Al$_2$GeSb$_2$(100) surface [P-42m]
functional: ML-r2SCAN
surface energy σ: 0.69 J m-2

Li$_2$CuSi$_6$B$_6$Ru(11-2) surface [Cm]
functional: ML-r2SCAN+rVV10
surface energy σ: 1.85 J m-2